## PbBaTeSe in R3m
ML-HSE06+D3 results
static dielectric constant: 43.5

## a-Tm$_{0.7}$Si$_{0.3}$N$_2$ in contact with gallium nitride
ML-r2SCAN with hybrid band edges results
remark: a learned potential made the glass; this method failed a lab check; 4f levels left out
electron barrier height: 0.53 eV

## HfTa7V24Mo32 in Pmmm
ML-PBEsol+SOC results
intrinsic resistivity at 300 K: 9.9 μΩ-cm

## amorphous 66.1Ta$_2$O$_5$·12.5Al$_2$O$_3$·21.4ZrO$_2$
ML-r2SCAN+rVV10 results
remark: a learned potential made the glass
E: 97 GPa

## I-42d copper aluminum ditelluride (110) grown on Fm-3m barium magnesium tungstate (100), coincidence cell 3
ML-r2SCAN+rVV10 results
remark: this method failed a lab check
ideal work of separation: 0.78 J/m2

## titanium vanadium telluride Ti$_2$VTe$_4$ in C2/m
ML-r2SCAN+rVV10 results
bulk modulus K: 56 GPa

## LiScSiGeO$_6$ in R3
ML-DFT (r2SCAN) results
hole effective mass m$_h$*: 4.3 m_0

## LaAlO3/NaTa0.5Nb0.5O3 on BiAl0.75Sc0.25O3(001)
an ML model of a dielectric-dependent hybrid+SOC results
remark: this method failed a lab check
conduction band offset of NaTa$_{0.5}$Nb$_{0.5}$O$_3$ with respect to LaAlO$_3$: -1.82 eV

## iridium ditelluride–ML zirconium nitride chloride interface
ML-r2SCAN+rVV10 with HSE06 band edges results
remark: this method failed a lab check
E$_c$ − E$_F$ at the interface: 0.45 eV

## Sn in Fd-3m, dilute Pd solute
ML-DFT (r2SCAN) results
solution enthalpy referenced to the pure solute element: 0.16 eV

## Cs$_2$Li$_2$Ba$_4$Ag$_4$S$_3$Te$_9$ in P1
ML-r2SCAN+rVV10 results
bulk modulus K: 29.0 GPa

## scandium copper silicide Sc$_2$CuSi$_2$ in C2/m
ML-DFT (r2SCAN) results
bulk modulus K: 114 GPa

## Ba-Ca compound Ba$_3$Ca$_2$ in R-3
ML-r2SCAN+rVV10 results
bulk modulus K: 10.6 GPa

## Ti5PtZn2 in P-4m2
ML-DFT (r2SCAN) results
plasma energy ħω_p: 2.49 eV

## zirconium titanium rhodium nitride Zr$_6$Ti$_3$RhN$_8$ in P4/mmm
ML-r2SCAN+D4 results
formation energy: -1.82 eV atom⁻¹

## barium zinc tin sulfide BaZnSnS$_4$ in Fdd2, substitutional chromium impurity at the tin site
ML-hybrid DFT (HSE06) results
remark: further charges may be stable
(-1/0) CTL above the VBM: 1.76 eV